Estimates, from a fitted model

Columns: ML-estimated Debye temperature [K]; ML-estimated volume modulus [GPa]; ML-estimated Knoop hardness [GPa]; ML-estimated melting temperature [K]
SrMg2As2 [P-3m1, No. 164] = 345 48.6 4.20 1700
Cs3BaCu7S6 = 220 40.0 1.47 1200
W0.41Ti0.59Si4.2 [P63/mmc] = 646 150 10.1 1700
DyRh2SiC = 336 178 7.5 2000
CaNi3P2 = 436 137 7.6 1500
KBi = 127 16.6 0.53 820
NdFeAl = 265 72 4.87 1200
EuPd1.95Au0.05Si2 = 270 113 5.1 1700
Cs5Sr2Mn4SiAs7 = 179 27.6 2.58 1200
O0.18Ir0.82 = 298 318 5.9 2100
MnRuO3 = 460 183 9.2 1600
Rh0.64S0.36MnSi = 399 136 6.8 1500
YGeAg = 336 93 3.95 1800
BaLi2SnS2Se2 = 236 34.2 2.21 1200
Rh0.97I0.03 [Im-3m] = 456 252 1.22 2100
ErOs2 = 270 233 8.5 2700
Ag8SiSe6 [Pna21, No. 33] = 151 47.9 1.02 1100
TbScBi = 220 65 2.41 2000
SmGa2Ir = 245 112 4.92 1600
FeH2 = 640 117 4.17 900
Re0.85V0.15 = 348 343 8.9 2700
Sr2NbMoO6 = 477 161 9.7 2200
Nb3Sb2Au = 274 136 5.2 1700
LaZrTaAlV [Im-3m, No. 229] = 244 94 5.3 1600
RbFeAs2O7 [P21/c, No. 14] = 366 56 4.87 1200
Sr2MnMg2As2O2 = 299 64 5.2 1700
ZrInSe = 276 90 3.38 1600
BaSi3.56Cu0.44 = 378 61 6.2 1300
Re0.06Mo0.94 = 450 274 3.17 2700
W0.66Ta0.34 = 326 280 7.9 3400
Cu2.83Ag0.17ScSe4 = 214 61 1.78 1200
TbRu3C = 391 222 6.8 2000